ScAlZn5Sb2Ir2 [I-4m2] by an ML model of the bands' velocities (r2SCAN, with PBEsol's spin-orbit correction) -> r2SCAN plasma frequency 2.98 eV
BeDyN [P-62m] by ML-r²SCAN -> Drude plasma frequency 2.67 eV
Al7Ni5Ca [Imm2] by ML-r²SCAN -> Drude plasma frequency 3.32 eV
ZnLa4Pt2Ge3 [P-4m2] by ML-r²SCAN -> Drude plasma frequency 2.14 eV
Pd3In10Zr6Ca3 [F-43m] by ML-r²SCAN -> Drude plasma frequency 1.44 eV
PdNiTe2 [P-1] by ML-r²SCAN -> Drude plasma frequency 3.46 eV
Al4GaCu2 [R-3m] by ML-r²SCAN -> Drude plasma frequency 7.58 eV
YPd2VGe [P4/nmm] by ML-r²SCAN -> Drude plasma frequency 2.55 eV